Machine-learning estimates, not calculations

crystal  method  remark  separation work [J m⁻²]
P-3m1 SiTe2(01-11) on Pm-3m Sc3InN(110)  ML-r2SCAN+rVV10  -  2.15
P213 PdGa(100) on Pm-3m SrMg(100)  ML-r2SCAN+rVV10  -  2.13
F-43m BeS(111)A on P63mc PbI2(0001)  ML-r2SCAN+rVV10  -  0.25
LiZn(110) on top of GdAlO3(100)  ML-r2SCAN+rVV10  this method failed a lab check: work of separation  1.01
I4122 CdAs2(100) on P4/nmm LaCuOS(101)  ML-r2SCAN+rVV10  -  0.73
CaMg2As2(10-11) on top of BeO(10-10)  ML-r2SCAN+rVV10  -  0.67
MgIn2S4(100) on top of CaO2(001)  ML-r2SCAN+rVV10  -  0.32
P-6m2 TaN(10-10) on Fm-3m Na2Te(110)  ML-r2SCAN+rVV10  this method failed a lab check: work of separation  0.43
TiIr3(110) on top of Sb(0001)  ML-r2SCAN+rVV10  -  2.59
YH2(110) on top of InTe(111)  ML-r2SCAN+rVV10  -  1.55
Ta2N(10-10) on top of TiSb2(112)  ML-r2SCAN+rVV10  -  3.31
Hf5Al3N(10-10) on top of MnS(100)  ML-r2SCAN+rVV10  this method failed a lab check: work of separation  1.48
CuAlSe2(110) on top of InI(111)  ML-r2SCAN+rVV10  -  0.49
CrB(010) on top of TiO(001)  ML-r2SCAN+rVV10  -  3.56
HfN(100) on top of P(010)  ML-r2SCAN+rVV10  this method failed a lab check: work of separation  1.46
Ag(100) on top of LaZn5(10-10)  ML-r2SCAN+rVV10  -  2.08
YRh2(100) on top of AgIn5Se8(001)  ML-r2SCAN+rVV10  this method failed a lab check: work of separation  2.12
NbRu(111) on top of PbTe(110)  ML-r2SCAN+rVV10  this method failed a lab check: work of separation  2.22
Pm-3m ScPt(110) on Pm-3m SrHg(111)  ML-r2SCAN+rVV10  -  1.73
Cmcm Hf3AlN(001) on Pm-3m NdCd(110)  ML-r2SCAN+rVV10  -  2.53
RuP2(101) on top of Cu2CdGeTe4(001)  ML-r2SCAN+rVV10  -  1.38
I4/mmm La2O2Te(103) on P21/m HfS3(001)  ML-r2SCAN+rVV10  -  0.47
V2B3(010) on top of Mo3B2(201)  ML-r2SCAN+rVV10  -  4.73
Im-3m Ta(110) on P63/mmc YSF(0001)  ML-r2SCAN+rVV10  this method failed a lab check: work of separation  1.07
YIr2(111) on top of K2S(111)  ML-r2SCAN+rVV10  this method failed a lab check: work of separation  1.46
PdAs2(100) on top of HgF2(100)  ML-r2SCAN+rVV10  this method failed a lab check: work of separation  1.61
InGaAs2(100) [zincblende (110)] on top of monoclinic Ga2O3(100)  ML-r2SCAN+rVV10  -  0.41
TaS2(0001) on top of SrO(100)  ML-r2SCAN+rVV10  this method failed a lab check: work of separation  0.66
KSnAs(10-10) on top of SrS(100)  ML-r2SCAN+rVV10  -  0.51
Ti(0001) on top of Cu2SnTe3(121)  ML-r2SCAN+rVV10  -  2.73
Ba3SnO(100) on top of Au(111)  ML-r2SCAN+rVV10  -  1.93
TbAs(100) on top of Fe3Al(100)  ML-r2SCAN+rVV10  -  3.08